Estimated by a model fitted to DFT

ML-predicted HSE06 predicts that the Fe_Hf-Fe_Zr complex in HfZrO4 (Pc) (an ordered alloy) has an energy released by the reaction Fe_Hf(-2) + Fe_Zr(-2) → Fe_Hf–Fe_Zr(-4) of -0.37 eV. ML-estimated HSE06 predicts that the Al_Zr-Cl_i complex in monoclinic ZrO2 (P21/c) has a defect-pair binding energy for Al_Zr(-1) + Cl_i(0) → Al_Zr–Cl_i(-1) of 0.9 eV. surrogate HSE06 gives a complex of phosphorus at a gallium site and sulfur substituting for oxygen in β-Ga2O3 an energy released by the reaction P_Ga(+2) + S_O(+2) → P_Ga–S_O(+4) of -1.11 eV. ML-HSE06 gives substitutional B on the Ga sublattice next to Nb substituting for Ga in cubic GaAs an energy released by the reaction B_Ga(0) + Nb_Ga(0) → B_Ga–Nb_Ga(0) of 0.07 eV. ML-predicted HSE06 predicts that one P atom in place of a host Ge atom and the Cl_O substitutional defect side by side in quartz-type GeO2 has a binding energy for E_F pinned at the conduction band's bottom of 1.53 eV. ML-predicted HSE06 predicts that Li on Al's site next to interstitial Mn in θ-Al2O3 has a binding energy with the Fermi level at the valence band's top of 1.53 eV. estimated HSE06 predicts that Sc on Hf's site next to Ta on Hf's site in monoclinic HfO2 (P21/c) has a binding energy (positive if they attract) (Fermi level at mid-gap) of 0.29 eV. ML-estimated HSE06 predicts that the Y_Ga-Ga_i pair in hexagonal GaN has a binding energy at E_F = the valence band's top of 1 eV. surrogate HSE06 predicts that the 1NN complex of a single Cu interstitial with an extra F atom between lattice sites in C (Fd-3m) has a complex binding energy with E_F at mid-gap of 1.68 eV. ML-HSE predicts that a pair made of a vanadium interstitial and an O interstitial in diamond cubic Si (Fd3̄m) has a complex binding energy (Oᵢ× + vanadiumᵢ•• -> (Oᵢ–vanadiumᵢ)••, isolated defects minus complex) of 0.58 eV. ML-estimated HSE06 predicts that Be on Al's site next to Si on N's site in wurtzite AlN has a fixed-charge binding energy (q = -1) of 0.81 eV. estimated HSE06 predicts that Cl on O's site next to interstitial vanadium (V, which isn't a vacancy) in wurtzite ZnO (P63mc) has an E_bind (positive = bound) for Cl_O (q = +1) + vanadiumᵢ (q = +3) → (Cl_O–vanadiumᵢ) (q = +4) of -1.56 eV. surrogate HSE06 predicts that a nearest-neighbor pair of interstitial H and substitutional Ge on the Cd sublattice in sphalerite-type CdTe has a pair binding energy (Ge_Cd(+2) + H_i(+1) → Ge_Cd–H_i(+3)) of -0.44 eV. surrogate HSE06 gives Sn substituting for In directly beside one S atom in place of a host O atom in bixbyite In2O3 a binding energy (positive if they attract) (S_O(+6) + Sn_In(+1) → S_O–Sn_In(+7)) of -1.85 eV. ML-estimated HSE06 gives a nearest-neighbor pair of a Si atom occupying a W site and substitutional Be on the W sublattice in 2H-WSe2 a binding energy of the neutral pair of 0.62 eV. surrogate HSE06 gives the F_C-Na_Si complex in 4H-SiC a defect-pair binding energy for F_C(+3) + Na_Si(-1) → F_C–Na_Si(+2) of 3.96 eV. ML-HSE06 gives substitutional Mo on the In sublattice next to S in place of one P atom in zinc-blende InP a binding energy associated with Mo_In(+1) + S_P(+1) → Mo_In–S_P(+2) of -0.03 eV. ML-estimated HSE06 gives Sn substituting for Ge and O at an interstitial site on neighbouring sites in zinc-blende SiGe (F-43m) (an ordered alloy) a neutral-state association energy of 0.02 eV. estimated HSE06 predicts that the nearest-neighbour configuration of Fe substituting for Si and one N atom in place of a host O atom in alpha-quartz SiO2 (P3221) has a neutral binding energy of 1.44 eV. ML-predicted HSE06 predicts that Sn on Zn's site next to Ti on Zn's site in crystalline InGaZnO4, with Ga and Zn ordered in rows has a binding energy in the neutral charge state of -0.21 eV. estimated HSE predicts that Hf on Si's site next to interstitial vanadium (V, which isn't a vacancy) in beta-Si3N4 (P63/m) has a pairing energy (positive = bound) for Hf$_\text{Si}$ (q = -1) + vanadium$_\text{i}$ (q = -1) → (Hf$_\text{Si}$-vanadium$_\text{i}$) (q = -2) of 1.15 eV. ML-predicted HSE06 predicts that the Li_i-Li_i pair in diamond-cubic Ge (Fd-3m) has a binding energy (positive if they attract) (Li_i(+1) + Li_i(+1) + 2 e⁻ → Li_i–Li_i(0)) of 0 eV. surrogate HSE06 gives a complex of a Be_La substitution and an Al atom at an interstitial site in rhombohedral LaAlO3 (R-3c) a binding energy for all-neutral constituents of 7.78 eV. surrogate HSE06 gives a nearest-neighbor pair of substitutional zinc on the gallium sublattice and yttrium substituting for gallium in CuAu-I ordered InGaAs2 (P-4m2) (an ordered alloy) a complex binding energy with E_F at the conduction band's bottom of 0 eV. ML-HSE06 gives calcium on the silicon site next to phosphorus at a silicon site in Si2N2O (Cmc21) a charge-neutral pair binding energy of 5.28 eV. surrogate HSE06 predicts that In on the Be site paired with Mo substituting for Be in wurtzite BeO has a charge-conserving binding energy for In_Be(0) + Mo_Be(0) → In_Be–Mo_Be(0) of 1.33 eV.